These calculated values have been blurred a little, so none is exact

α-Al2O3, F substituting for O next to a La atom occupying an Al site
functional: approximate HSE06
(+2/+1) level measured from the valence band maximum: 0.97 eV

SiGe, ordered as zinc blende (the real alloy is random), B on Ge's site next to a vacancy of Ge
functional: approximate HSE06
remark: B_Ge–v_Ge(0) can rearrange into a lower defect; B_Ge–v_Ge(-1) can rearrange into a lower defect
transition level above valence band (0/-1): 0.19 eV

monoclinic HfO2, Y on Hf's site next to interstitial F
functional: approximate HSE06
remark: Y_Hf–F_i(+1) can rearrange into a lower defect; Y_Hf–F_i(+1) is lower with its parts further apart; the host may rearrange around Y_Hf–F_i(+1); a lower state of Y_Hf–F_i(+1) may be missing; Y_Hf–F_i(0) can rearrange into a lower defect; the host may rearrange around Y_Hf–F_i(0); Y_Hf–F_i can rearrange into a lower defect
transition level above valence band (+1/0): 0.5 eV

wurtzite AlN, Be replacing an Al atom next to a Li atom occupying an Al site
functional: approximate HSE06
-1/-2 ionization level above the VBM: 1.72 eV

β-Ga2O3, Ge atom occupying a Ga site beside substitutional C on the O sublattice
functional: approximate HSE06
transition level above valence band (+1/0): 3.01 eV

Hf0.5Zr0.5O2 in hafnia's polar orthorhombic form, with Hf and Zr in alternate (001) planes, W on the Hf site paired with Y in place of one Hf atom
functional: approximate HSE06
remark: some electrons of W_Hf–Y_Hf(-4) may be the host's own
thermodynamic -2/-4 level above the valence band: 5.02 eV

bixbyite In2O3, Mo on In's site next to Si on In's site
functional: approximate HSE06
ε(+4/+3) referenced to the valence band edge: 1.52 eV

InGaZnO4 (space group P2/m), lithium in place of one zinc atom paired with zinc in place of one gallium atom, an ordered alloy
functional: approximate HSE06
transition level above valence band (-1/-2): 1.37 eV

4H-SiC, substitutional Si on the C site paired with Sc at a site normally held by Si at nearest-neighbour distance
functional: approximate HSE06
ε(+3/+1) − E_V: 0.88 eV

zinc-blende InP, P_In-P_In complex
functional: approximate HSE06
remark: at or just beyond a band edge in HSE06
transition level for +3/+2 relative to the VBM: -0.12 eV

quartz-type GeO2, P_Ge-V_Ge complex
functional: approximate HSE06
remark: P_Ge–v_Ge(-3) may not be converged; P_Ge–v_Ge can rearrange into a lower defect
E(-1/-3) − E_VBM: 4.43 eV

rutile SnO2 (space group P42/mnm), indium at a tin site
functional: approximate HSE06
transition level above valence band (+1/0): 0.09 eV